Within ML-r2SCAN, of the electrons alone, at long wavelengths, monoclinic RaB$_{4}$SO$_{6}$ [Cc] is found to have a birefringence Δn of 0.14.

Within ML-r²SCAN, orthorhombic RhVO$_{4}$ [Cmcm] is found to have a birefringence Δn of 0.14.

LiLa10Ge3S20 [P1] was studied in ML-HSE, where its birefringence Δn equals 0.04.

Within ML-HSE, RhNbO4 [P2/c] is found to have a birefringence Δn of 0.17.

Within ML-HSE, Ca3ZnGe5O14 [P321] is found to have a birefringence Δn of 0.03.

NaBa2Cu3S5 [C2/m] was studied in ML-HSE06, of the electrons alone, at long wavelengths, where its birefringence Δn equals 0.19.

Within ML-r2SCAN, of the electrons alone, at long wavelengths, LiGdOSe [P4/nmm] is found to have a birefringence Δn of 0.12.

Within ML-HSE, monoclinic Ba$_{3}$Ti$_{2}$VO$_{9}$ [C2/m] is found to have a birefringence Δn of 0.05.

Within ML-HSE06, on the structure from r2SCAN, of the electrons alone, at long wavelengths, Na2VHO2 [P-3m1] is found to have a birefringence Δn of 0.25.

HoNbO4 [C2/c] was studied in ML-HSE, where its birefringence Δn equals 0.11.

Within ML-r2SCAN0, of the electrons alone, at long wavelengths, RbLaHf2O6 [C2/m] is found to have a birefringence Δn of 0.09.

Mg4Ga5P5Se4O [P21] was studied in ML-HSE, where its birefringence Δn equals 0.06.

Within ML-HSE, cubic Ba$_{4}$P$_{6}$N$_{12}$S [I$\bar{4}$3m] is found to have a birefringence Δn of 0.00.

Within ML-HSE, triclinic Ti$_{2}$AsI$_{3}$BrN$_{2}$F$_{7}$ [P$\bar{1}$] is found to have a birefringence Δn of 0.65.

rhombohedral BiCrS$_{3}$ [R3c] was studied in ML-r2SCAN, of the electrons alone, at long wavelengths, where its birefringence Δn equals 0.12.

monoclinic NdY$_{15}$O$_{24}$ [Pm] was studied in ML-HSE, where its birefringence Δn equals 0.01.

Within ML-HSE, orthorhombic YICrO$_{6}$ [Imm2] is found to have a birefringence Δn of 0.24.

Within ML-r²SCAN, Rb2Cr2O7 [P-1] is found to have a birefringence Δn of 0.12.

Within ML-r2SCAN+U, monoclinic Mg$_{2}$Co$_{3}$O$_{8}$ [C2/m] is found to have a birefringence Δn of 0.77.

Within ML-r2SCAN and r2SCAN+rVV10, monoclinic OH$_{3}$Cl$_{3}$Te [P2$_{1}$/c] is found to have a birefringence Δn of 0.16.

trigonal SrLa$_{4}$Sn$_{4}$O$_{15}$ [P$\bar{3}$c1] was studied in ML-r2SCAN, of the electrons alone, at long wavelengths, where its birefringence Δn equals 0.02.

triclinic Sr$_{9}$Ni$_{7}$O$_{21}$ [P1] was studied in ML-HSE, where its birefringence Δn equals 0.37.

monoclinic Ca$_{2}$CoVO$_{7}$ [Cm] was studied in ML-r2SCAN+U and HSE06, where its birefringence Δn equals 0.32.

Within ML-HSE06, on the structure from r2SCAN+U, of the electrons alone, at long wavelengths, PbCo3Ti4O12 [Im-3] is found to have a birefringence Δn of 0.00.